{"formula": "interface of In0.375Ga0.625As0.375P0.625 with GaSb0.1875As0.8125, (110) orientation, at the in-plane lattice constant of Al0.25Ga0.75As", "xc": "ML-HSE06+SOC", "remark": "this method failed a lab check", "valence band offset (In0.375Ga0.625As0.375P0.625 relative to GaAs0.8125Sb0.1875) [eV]": -0.53}
{"formula": "Ca4YBiAuO2", "sg": "Pmm2", "xc": "ML-DFT-HSE06", "estimated band gap Eg [eV]": 0.00}